Estimates, from a fitted model

# ML-estimated formation enthalpy [eV/atom]; ML-estimated bulk modulus K [GPa]
Mo0.406Mn0.174Fe0.3867Ga0.3333: -0.17, 170
Cs0.4Na1.6MgO2: -2.10, 61
ZrAl0.92Sn0.08: -0.58, 110
SrAlF4: -3.79, 59
Na2Ge4Se9: -0.56, 22
MgH6SeO7: -1.32, 36
Tb5Mo2: -0.01, 60
NiO2: -0.77, 75